Estimated by a model fitted to DFT

Calculations on interstitial Cu next to interstitial N in m-HfO2 with estimated HSE06 (remark: shallow levels aren't counted) yield a distance of the +4/+3 level below the conduction band of 4.2 eV.
With estimated HSE06, we obtain for Zn on In's site next to interstitial Fe in cubic InP (space group F-43m) a fixed-charge binding energy (q = +1) of 0.96 eV.
With estimated HSE06, we obtain for Co atom at an interstitial site in the +3 charge state in MgO (space group Fm-3m) (rock-salt) an energy barrier for diffusion (excluding formation) of 0.95 eV.
With estimated r2SCAN, we obtain for Si migration by the vacancy mechanism in ZnS (space group F-43m) (zinc-blende, on S's site, paired with a vacancy of S, charge 0) a long-range migration barrier of 2.16 eV.
Calculations on the Be interstitial adjacent to As substituting for Cd in zinc-blende CdTe (space group F-43m) with ML-HSE06 yield a binding energy at E_F = the valence band's top of -0.25 eV.
With ML-estimated HSE06, we obtain for Si on interstitial sites in charge state 0 in zinc-blende GaSb a migration barrier of 0.58 eV.
With ML-estimated HSE06, we obtain for the K_Al-Ti_Al complex in wurtzite AlN (space group P63mc) a binding energy associated with K_Al(+1) + Ti_Al(+1) → K_Al–Ti_Al(+2) of 0.13 eV.
Calculations on Lu hopping via vacancies in TiN (space group Fm-3m) (rock-salt, on N's site, paired with a vacancy of N) with ML-predicted r2SCAN yield a migration barrier of 3.7 eV.
With ML-estimated r2SCAN, we obtain for the +1 state of vacancy-assisted Ga on O sites (with V_O) in rutile SnO2 a kinetic barrier to long-range diffusion of 2.66 eV.
Calculations on the B-on-Si substitution in the first coordination shell of Al on the C sublattice in 4H-SiC with surrogate HSE06 yield a pair binding energy (Al_C(0) + B_Si(-1) → Al_C–B_Si(-1)) of 1.33 eV.
Calculations on a Ni interstitial beside an Al_Ti substitution in rutile TiO2 (space group P42/mnm) with estimated HSE06 yield a binding energy of the complex formed via Al_Ti(-1) + Ni_i(+2) → Al_Ti–Ni_i(+1) of 0.34 eV.
Calculations on interstitial In diffusion in GeO2 (space group P42/mnm) (rutile, charge +1) with estimated r2SCAN yield a kinetic barrier to long-range diffusion of 0.71 eV.
Calculations on interstitial Zn carrying total charge 0 in Cu2O (cuprite) with surrogate HSE06 yield a migration barrier of 0.44 eV.
Calculations on B_i^0 in SiO2 (space group P3221) (α-quartz) with ML-r2SCAN yield a migration energy of 2.08 eV.
With ML-HSE06, we obtain for the Ta_La-K_i pair in rhombohedral LaAlO3 a defect-pair binding energy for Ta_La(-1) + K_i(+1) → Ta_La–K_i(0) of 0.61 eV.
Calculations on the Fe_Al-Si_Al complex in sapphire (Al2O3) with ML-HSE06 (remark: shallow levels aren't counted) yield a ε(+1/0) referenced to the valence band edge of 3.72 eV.